- Ni2AuZn3 (P4/mmm), (112) surface: ML-DFT-r2SCAN surface energy 1.4 J/m2
- tetragonal Pd$_{2}$ZnIn (P4/mmm, #123): ML-DFT-r2SCAN phonon-limited resistivity at 300 K 9 μΩ cm
- tetragonal BaRhIrAs$_{2}$ (I$\bar{4}$m2, #119): ML-DFT-r2SCAN predicted band gap 0.0 eV
- rhombohedral ZrNb$_{2}$InTe$_{6}$Se (R$\bar{3}$m, #166), (0001) slab: ML-r²SCAN+rVV10 surface energy 0.2 J/m2
- monoclinic YGa$_{2}$AlS$_{6}$ (C2/c, #15): ML-DFT-HSE06 predicted band gap 2.8 eV
- triclinic Lu$_{8}$ZrRu(BH$_{3}$)$_{10}$ (P$\bar{1}$, #2): ML-DFT-HSE06 predicted band gap 0.9 eV
- tetragonal PtTi$_{4}$N$_{3}$ (I4mm, #107), neutral vacant N site, μ_N at the N-rich limit: ML-DFT-r2SCAN formation energy 2.9 eV
- CrB$_{2}$ on top of F-terminated diamond(111): ML-r²SCAN with HSE06 band edges (remark: this method failed a lab check) electron barrier 1.0 eV
- tetragonal LaPd$_{9}$Bi$_{2}$ (P4/mmm, #123): ML-DFT-r2SCAN formation energy -0.4 eV/atom
- triclinic Rb$_{3}$LuSc$_{2}$Ge$_{2}$W$_{3}$O$_{19}$ (P$\bar{1}$, #2): ML-DFT-r2SCAN hole mass 11 m_e
- amorphous Si61Hf23Ti16 oxide: ML-r²SCAN with HSE06's shift (remark: a learned potential made the glass; this method failed a lab check) predicted Tauc gap 4.6 eV
- BaCu2S2 (Fddd): ML-r²SCAN and PBEsol+U electronic permittivity 9
- amorphous Fe65Pb35 oxide: ML-r²SCAN+rVV10 (remark: a learned potential made the glass) density 6.7 g/cm³
- orthorhombic MgBeRuO$_{4}$ (Pnma, #62), temperature: 300: ML-DFT-r2SCAN mean lattice thermal conductivity with one isotope of each element at 300 K by the Boltzmann equation in r2SCAN 16 W/(m K)
- rhombohedral Bi$_{2}$O$_{3}$ (R$\bar{3}$m, #166), (01$\bar{1}$2) slab: ML-DFT-r2SCAN surface energy 0.2 J/m2
- tetragonal Sr$_{2}$MgPt$_{4}$Ag$_{3}$ (P$\bar{4}$m2, #115): ML-DFT-r2SCAN predicted band gap 0.0 eV
- I-doped W at 800 K: ML-DFT-r2SCAN free energy of segregation to grain boundaries -2.3 eV
- SrBaAs2O7 (P21/m), (10-2) surface: ML-r²SCAN+U ionization energy 6.5 eV
- monoclinic Na$_{3}$MgCl$_{6}$ (P2$_{1}$/c, #14), (1 3 $\bar{1}$) slab: ML-r²SCAN+rVV10 surface energy 0.3 J/m2
- cubic NdNbO$_{3}$ (Pm$\bar{3}$m, #221), O diffusion via vacancies, path: the easiest: ML-r²SCAN on a learned potential's paths migration barrier 0.9 eV
- triclinic CaBi$_{6}$Ta$_{4}$Se$_{20}$ (P$\bar{1}$, #2), vacant Se site: ML-DD-RSH-CAM (remark: further charges may be stable) transition level above valence band (+1/0) 1.0 eV
- rhombohedral HfSi$_{6}$Te$_{8}$ (R$\bar{3}$, #148): ML-r²SCAN+rVV10 mean electron effective mass 0.7 m_e
- amorphous indium-antimony-tellurium-selenium (35 at.% In, 8 at.% Sb, 24 at.% Te and 33 at.% Se): ML-DFT-r2SCAN (remark: a learned potential made the glass) static dielectric constant 23
- monoclinic Ca(N$_{2}$)$_{2}$ (C2/c, #15), (1 3 0) slab: ML-r²SCAN+rVV10 work function 3.1 eV
- monoclinic Mg$_{4}$Ta$_{4}$Te$_{7}$O$_{7}$ (Cm, #8): ML-DFT-r2SCAN shear modulus 23 GPa
- Na4AcIr (I4/m): ML-DFT-r2SCAN formation energy 0.0 eV/atom
- Ti10Al3As3 (P-62m): ML-DFT-PBEsol phonon-limited resistivity at 300 K 70 μΩ cm
- monoclinic In$_{24}$WSi$_{23}$O$_{72}$ (C2, #5): ML-DFT-r2SCAN mean electron effective mass 0.8 m_e
- tetragonal CaY$_{4}$Al$_{4}$AgAu$_{5}$ (P4/mmm, #123), (0 0 1) slab: ML-DFT-r2SCAN work function 2.4 eV
- orthorhombic Ba$_{2}$SrSnS$_{4}$ (Imma, #74), (0 0 1) slab: ML-r²SCAN+rVV10 surface energy 0.5 J/m2
- hexagonal WV$_{2}$N (P$\bar{6}$m2, #187): ML-DFT-PBEsol predicted band gap 0.0 eV
- monoclinic ZnSc$_{2}$GeO$_{6}$ (P2$_{1}$/c, #14), (1 0 0) slab, from the bulk band edges: ML-r²SCAN+U ionization energy 6.7 eV